Estimated by a model fitted to DFT

Formula  Space group  Case  Functional  Result
4H-silicon carbide  -  boron-calcium pair (B(C)–Ca(Si))  ML-predicted DFT-HSE06  association energy (positive if bound) for (B(C)–Ca(Si))^{•••} formed from B(C)^{•} + Ca(Si)^{•} + h⁺ 1.98 eV
zinc-blende InP  F-43m  B on In's site next to C on P's site  ML-DFT-HSE06  association energy (positive if bound) for neutral pair from neutral constituents -0.23 eV
Ge (germanium)  -  chlorine-fluorine pair (Cl(Ge)–F(i))  ML-estimated DFT-HSE06  association energy (positive if bound) for (Cl(Ge)–F(i))^{••} formed from Cl(Ge)^{•••} + F(i)′ 1.73 eV
cubic scandium oxide  -  aluminum-tungsten pair (Al(Sc)–W(Sc))  surrogate DFT-HSE06  association energy (positive if bound) for (Al(Sc)–W(Sc))^{••} formed from Al(Sc)^{×} + W(Sc)^{••} 0.29 eV
beta-silicon nitride  P63/m, No. 176  lithium-manganese pair (Li(Si)–Mn(Si))  estimated DFT-HSE06  association energy (positive if bound) for E_F at midgap 0.07 eV
theta-alumina  C2/m, No. 12  vacancy-sodium pair (Vac(Al)–Na(i))  estimated DFT-HSE06  association energy (positive if bound) for neutral pair from neutral constituents 7.23 eV
2H-tungsten diselenide  -  copper-hydrogen pair (Cu(W)–H(i))  surrogate DFT-HSE06  association energy (positive if bound) for (Cu(W)–H(i))′ formed from Cu(W)′′ + H(i)^{•} 1.26 eV
HfZrO4 (HZO)  Pc, No. 7  carbon-calcium pair (C(Zr)–Ca(Zr)), an ordered alloy  ML-DFT-HSE06  association energy (positive if bound) for (C(Zr)–Ca(Zr))^{×} formed from C(Zr)^{×} + Ca(Zr)^{×} 1.54 eV
m-zirconia  -  tin-fluorine pair (Sn(Zr)–F(i))  ML-DFT-HSE06  association energy (positive if bound) for neutral pair from neutral constituents 0.06 eV
ferroelectric orthorhombic hafnium oxide  -  selenium-tantalum pair (Se(O)–Ta(Hf))  ML-predicted DFT-HSE06  association energy (positive if bound) for neutral pair from neutral constituents 0.52 eV
2H-tungsten disulfide  -  scandium-tin pair (Sc(W)–Sn(W))  surrogate DFT-HSE06  association energy (positive if bound) for (Sc(W)–Sn(W))′′ formed from Sc(W)′ + Sn(W)′ -0.24 eV
alpha-quartz GeO2  P3121  N on O's site next to Te on O's site  ML-DFT-HSE06  association energy (positive if bound) for neutral pair from neutral constituents 0.58 eV
AlN (aluminum nitride)  -  beryllium-nitrogen pair (Be(Al)–N(i))  ML-predicted DFT-HSE06  association energy (positive if bound) for (Be(Al)–N(i))′′ formed from Be(Al)′ + N(i)′ 0.04 eV
HfSiO4 (hafnium silicate)  I41/amd, No. 141  hafnium–oxygen divacancy (Vac(Hf)–Vac(O))  ML-estimated DFT-HSE06  association energy (positive if bound) for (Vac(Hf)–Vac(O))^{••} formed from Vac(Hf)^{×} + Vac(O)^{••} 1.97 eV
tetragonal strontium titanate  -  copper-germanium pair (Cu(Ti)–Ge(Sr))  ML-predicted DFT-HSE06  association energy (positive if bound) for (Cu(Ti)–Ge(Sr))^{×} formed from Cu(Ti)′′ + Ge(Sr)^{••} 0.56 eV
A-lanthanum oxide  -  molybdenum-scandium pair (Mo(La)–Sc(La))  ML-DFT-HSE06  association energy (positive if bound) for (Mo(La)–Sc(La))^{•} formed from Mo(La)^{•} + Sc(La)^{×} 0.23 eV
sinoite (disilicon dinitride oxide)  -  selenium-vacancy pair (Se(O)–Vac(N))  estimated DFT-HSE06  association energy (positive if bound) for (Se(O)–Vac(N))′ formed from Se(O)^{×} + Vac(N)′ 1.17 eV
2H-MoS2  P63/mmc  N on S's site next to interstitial Be  surrogate DFT-HSE06  association energy (positive if bound) for (N(S)–Be(i))^{•} formed from N(S)′ + Be(i)^{••} 2.33 eV
diamond (carbon)  -  substitutional aluminum impurity neighboring a substitutional vanadium impurity  ML-DFT-HSE06  association energy (positive if bound) for E_F at the VBM 1.86 eV
beta-gallium oxide  C2/m, No. 12  chlorine-niobium pair (Cl(O)–Nb(Ga))  ML-predicted DFT-HSE06  association energy (positive if bound) for (Cl(O)–Nb(Ga))^{••} formed from Cl(O)^{•} + Nb(Ga)^{•} -0.61 eV
GaN (gallium nitride)  -  yttrium-gallium pair (Y(Ga)–Ga(i))  ML-DFT-HSE06  association energy (positive if bound) for E_F at the CBM 0.54 eV
Si (silicon)  -  carbon interstitial neighboring a vanadium interstitial  ML-DFT-HSE06  association energy (positive if bound) for (C(i)–vanadium(i))^{•} formed from C(i)^{×} + vanadium(i)^{•} 2.08 eV
cubic Y2O3  Ia-3  B on Y's site next to interstitial F  ML-estimated DFT-HSE06  association energy (positive if bound) for (B(Y)–F(i))^{×} formed from B(Y)^{×} + F(i)^{×} 0.87 eV
ZnSe (zinc selenide)  -  chlorine-hafnium pair (Cl(Se)–Hf(Zn))  estimated DFT-HSE06  association energy (positive if bound) for (Cl(Se)–Hf(Zn))^{••} formed from Cl(Se)^{•} + Hf(Zn)^{•} -0.26 eV
ZnO (zinc oxide)  -  potassium-nickel pair (K(i)–Ni(i))  ML-DFT-HSE06  association energy (positive if bound) for (K(i)–Ni(i))^{•••} formed from K(i)^{•} + Ni(i)^{••} -0.87 eV
cubic boron arsenide  F-43m, No. 216  fluorine-hydrogen pair (F(i)–H(i))  ML-estimated DFT-HSE06  association energy (positive if bound) for E_F at midgap 1.21 eV
ceria (CeO2)  -  Ge on Ce's site next to Zn on Ce's site  ML-DFT-HSE06  association energy (positive if bound) for neutral pair from neutral constituents 0.69 eV
alpha-quartz silica  -  beryllium-gallium pair (Be(Si)–Ga(Si))  surrogate DFT-HSE06  association energy (positive if bound) for neutral pair from neutral constituents 1.52 eV
Cu2O  Pn-3m  F on O's site next to interstitial Cr  ML-DFT-HSE06  association energy (positive if bound) for (F(O)–Cr(i))^{•} formed from F(O)^{×} + Cr(i)^{•} 1.39 eV
rutile titanium dioxide  P42/mnm, No. 136  carbon-hydrogen pair (C(O)–H(i))  ML-predicted DFT-HSE06  association energy (positive if bound) for Fermi level at the host's own trapped hole's level 0.17 eV
cubic indium oxide  -  sodium-beryllium pair (Na(In)–Be(i))  ML-predicted DFT-HSE06  association energy (positive if bound) for neutral pair from neutral constituents 5.91 eV